These calculated values have been blurred a little, so none is exact.

The approximate r2SCAN meta-GGA data give the ΔE_seg (bulk Ge → interface) for Bi in place of Ge or Si at the interface of Ge on Si0.25Ge0.75(001) (1.59×10¹⁴ per cm²) (remark: the alloy is an ordered stand-in) as about 0.02 eV.
For the binding energy of the complex (energy cost of separating the pair) for (N_O-W_Hf)^5+ formed from N_O^3+ + W_Hf^2+ of a N–W defect pair (N_O–W_Hf) in monoclinic HZO (Pc, #7, an ordered alloy) (remark: N_O–W_Hf(+5) may not be converged; a level of N_O–W_Hf may be missing), approximate PBE0 yields about 0.0 eV.
Density functional theory with approximate r2SCAN meta-GGA puts the migration barrier along [0 0 1] for K migration by the interstitial mechanism in SiO2 (P3221, α-quartz, charge +1) at about 0.29 eV.
Approximate HSE06 hybrid DFT | an Al–vacancy defect pair (Al_Zn–V_Zn) in monoclinic IGZO (P2/m, #10, an ordered alloy) | metastable charge-state transition level (+/0) under the CBM | 1.9 eV
The short answer is that the approximate HSE06 hybrid DFT binding energy of the complex (energy cost of separating the pair) for neutral pair from neutral constituents for Te on P's site next to a vacancy of Ga in zinc-blende GaP (F-43m) (remark: v_Ga can rearrange into a lower defect) is about 3.1 eV.
We report the approximate r2SCAN meta-GGA charge-state transition level (0/3−) referenced to the VBM for a N–vacancy defect pair (N_O–V_In) in monoclinic IGZO (P2/m, #10, an ordered alloy) as 1.70 eV.
In the approximate HSE06 hybrid DFT description of Se replacing As at the interface between In0.5Al0.5As and the In0.5Ga0.5As(001) substrate (1.44×10¹⁴ per cm²), the impurity segregation energy (interface minus bulk In0.5Al0.5As) is -0.09 eV.
Checked the approximate r²SCAN+rVV10 interface separation energy for F-43m BAs(110) on Fd-3m Si(111) and got about 1.6 J m⁻².
The entry for SiGe(001) with a TiSb2 overlayer (remark: this method failed its lab check) records the approximate r²SCAN with HSE06 band edges EF − Ev at the interface as -0.03 eV.
Modelling the Si0.75Ge0.25/Si(110) heterostructure with an interfacial Ge or Si atom replaced by Zn (1.19×10¹⁴ per cm²) (remark: the alloy is an ordered stand-in) with approximate r2SCAN meta-GGA, one finds that the ΔE_seg (bulk Si → interface) is about -0.2 eV.
If you need the charge-state transition level (2−/4−) referenced to the VBM for a Ge–vacancy defect pair (Ge_La–V_La) in hexagonal lanthana (remark: the host may rearrange around Ge_La–v_La(-4); Ge_La–v_La(-4) may not be converged; Ge_La–v_La can rearrange into a lower defect), approximate PBE0 gives about 4.0 eV.
The binding energy of the complex (energy cost of separating the pair) for (P_Si-P_Si)^0 formed from P_Si^- + P_Si^+ obtained with approximate r2SCAN meta-GGA for a P–P defect pair (P_Si–P_Si) in zircon-type ZrSiO4 is 0.1 eV.
The highest transition-state energy among solute hops that approximate r2SCAN meta-GGA assigns to diffusion of the Al_Ti-V_Ti complex in titanium nitride (remark: The lowest form has the vacancy as far from the guest as the definition allows, so they may repel, and be kept together only by the definition) is 2.2 eV.
Going by approximate HSE06 hybrid DFT, the charge-state transition level (0/−) referenced to the VBM for an Al–Mg defect pair (Al_C–Mg_C) in diamond (carbon) should be about 1.56 eV.
The approximate HSE06 hybrid DFT prediction for the highest transition-state energy among solute hops of diffusion of the Na_Ca-V_Ca complex in cubic calcium fluoride (Fm-3m, #225, fluorite-type, 3- charge state) (remark: The guest and the vacancy have formal charges of one sign, so they may repel, and be kept together only by the definition) is about 1.51 eV.
The approximate r²SCAN+rVV10 with HSE06 band edges electron barrier from Cu2WS4 into SiH for 1L-SiH/1L-Cu2WS4 is 0.73 eV.
The short answer is that the approximate HSE06 hybrid DFT binding energy of the complex (energy cost of separating the pair) for neutral pair from neutral constituents for C on O's site next to Sr on Hf's site in monoclinic HfO2 (P21/c) (remark: the host may rearrange around Sr_Hf(0)) is 4.47 eV.
The approximate PBE0 value of the charge-state transition level (−/3−) referenced to the VBM for Ta on Hf's site next to Y on Zr's site in HfZrO4 (Pc, an ordered alloy) (remark: some electrons of Ta_Hf–Y_Zr(-3) may be the host's own) is 5.9 eV.
